formula & space group & functional & estimated bandgap energy [eV] \\
\hline
Cd1 Mn1 Te3 Zn1 & No. 44 & ML-r²SCAN & 1.72 \\
Zr5In2Ga3Fe6Ru4 & Fm-3m & ML-r²SCAN & 0.00 \\
B1 C1 La2 & No. 84 & ML-r²SCAN & 0.00 \\
Cu1 Nb4 O11 Sr1 & No. 4 & ML-r2SCAN+U & 0.05 \\
Cu3 O3 Se1 V1 & No. 160 & ML-r2SCAN+rVV10 & 1.00 \\
Lu2 O9 Se2 Tc1 W2 & No. 205 & ML-r2SCAN+U & 1.67 \\
Ag4 Au3 In1 Mg3 & No. 15 & ML-r2SCAN+rVV10 & 0.00 \\
Al1 Fe1 Ga1 Ir1 & No. 216 & ML-r²SCAN & 0.00 \\
Br1 H7 Mn1 N1 O4 Si17 & No. 2 & ML-r2SCAN+rVV10 & 1.10 \\
Ca1 Sc9 Y2 & No. 166 & ML-r²SCAN & 0.00 \\
Ag2 Cd1 Se2 Sn1 Te2 & No. 1 & ML-r²SCAN & 0.35 \\
Ba4 Ge2 K5 Na1 O1 & No. 2 & ML-r²SCAN & 0.00 \\